body-centered cubic V(110) on a chalcopyrite CaGeN$_{2}$(001) substrate was studied in ML-r²SCAN+rVV10 (remark: this method failed a lab check), where its work of interfacial separation equals 3.89 J/m^2.

tetragonal KrF$_{2}$(112) on a monoclinic Ta$_{2}$Se$_{3}$(10$\bar{1}$) substrate was studied in ML-r²SCAN+rVV10 (remark: this method failed a lab check), where its work of interfacial separation equals 1.47 J/m^2.

Within ML-r²SCAN+rVV10, monoclinic CoGe(110) on a tetragonal TiAl$_{3}$(001) substrate (remark: this method failed a lab check) is found to have a work of interfacial separation of 3.85 J/m^2.

Within ML-r²SCAN+rVV10, cubic TiN(100) on a monoclinic Lu$_{2}$SiO$_{5}$(10$\bar{1}$) substrate (remark: this method failed a lab check) is found to have a work of interfacial separation of 1.07 J/m^2.

P63/mcm Ti5Si3(10-10) on Fm-3m RbBr(100) was studied in ML-r²SCAN+rVV10 (remark: this method failed a lab check), where its work of interfacial separation equals 0.63 J/m^2.

orthorhombic YGe(010) on a trigonal Mg$_{3}$Sb$_{2}$(01$\bar{1}$1) substrate, lattice match 2 was studied in ML-r²SCAN+rVV10 (remark: this method failed a lab check), where its work of interfacial separation equals 1.11 J/m^2.

orthorhombic BaI$_{2}$(100) on an orthorhombic AlInN$_{2}$(010) [wurtzite (10-10)] substrate was studied in ML-r²SCAN+rVV10 (remark: this method failed a lab check), where its work of interfacial separation equals 0.64 J/m^2.

Within ML-r²SCAN+rVV10, monoclinic TaS$_{3}$(10$\bar{1}$) on a trigonal Te(10$\bar{1}$0) substrate (remark: this method failed a lab check) is found to have a work of interfacial separation of 0.27 J/m^2.

Within ML-r²SCAN+rVV10, Fm-3m Cu(100) on Cmcm InVO4(112) (remark: this method failed a lab check) is found to have a work of interfacial separation of 1.31 J/m^2.

Within ML-r²SCAN+rVV10, monoclinic NdS$_{2}$(100) on a tetragonal Sr$_{2}$TiO$_{4}$(001) substrate (remark: this method failed a lab check) is found to have a work of interfacial separation of 0.56 J/m^2.

Within ML-r²SCAN+rVV10, Fm-3m Au(111) on I4/mmm Li2CN2(101) (remark: this method failed a lab check) is found to have a work of interfacial separation of 0.57 J/m^2.

Within ML-r²SCAN+rVV10, NaCl-type HoAs(100) on a rutile-type CoF$_{2}$(101) substrate (remark: this method failed a lab check) is found to have a work of interfacial separation of 1.12 J/m^2.

I4/mmm TiAl3(101) on P-4m2 CdZnTe2(001) [zincblende (100)], fit 2 was studied in ML-r²SCAN+rVV10 (remark: this method failed a lab check), where its work of interfacial separation equals 1.47 J/m^2.

Within ML-r²SCAN+rVV10, P4/mmm MnIr(101) on Fd-3m Ca2Nb2O7(110) (remark: this method failed a lab check) is found to have a work of interfacial separation of 1.00 J/m^2.

Within ML-r²SCAN+rVV10, orthorhombic YGe(111) on an orthorhombic SiS$_{2}$(010) substrate (remark: this method failed a lab check) is found to have a work of interfacial separation of 0.37 J/m^2.

cubic LaN(100) on a PbFCl-type LaSF(001) substrate was studied in ML-r²SCAN+rVV10 (remark: this method failed a lab check), where its work of interfacial separation equals 0.66 J/m^2.

Within ML-r²SCAN+rVV10, hexagonal FeSn(0001) on a monoclinic As$_{2}$Te$_{3}$(001) substrate (remark: this method failed a lab check) is found to have a work of interfacial separation of 1.55 J/m^2.

orthorhombic AuSn$_{4}$(110) on an α-BaCu$_{2}$Se$_{2}$(001) substrate was studied in ML-r²SCAN+rVV10 (remark: this method failed a lab check), where its work of interfacial separation equals 1.17 J/m^2.

Within ML-r²SCAN+rVV10, Fm-3m La(100) on F-43m ZnS(110) (remark: this method failed a lab check) is found to have a work of interfacial separation of 2.00 J/m^2.

Within ML-r²SCAN+rVV10, cubic NaF(100) on a cubic HfN(100) substrate (remark: this method failed a lab check) is found to have a work of interfacial separation of 0.75 J/m^2.

tetragonal ZnF$_{2}$(101) on a NaCl-type ThP(100) substrate was studied in ML-r²SCAN+rVV10 (remark: this method failed a lab check), where its work of interfacial separation equals 1.62 J/m^2.

monoclinic InNbO$_{4}$(010) on a N(100) [Fd$\bar{3}$m] substrate was studied in ML-r²SCAN+rVV10 (remark: this method failed a lab check), where its work of interfacial separation equals 1.04 J/m^2.

Within ML-r²SCAN+rVV10, C49 ZrSi$_{2}$(010) on a rhombohedral Al$_{2}$O$_{3}$(11$\bar{2}$3) substrate, lattice match 2 (remark: this method failed a lab check) is found to have a work of interfacial separation of 2.01 J/m^2.

orthorhombic PdSi(101) on a tetragonal SrWO$_{4}$(001) substrate was studied in ML-r²SCAN+rVV10 (remark: this method failed a lab check), where its work of interfacial separation equals 0.60 J/m^2.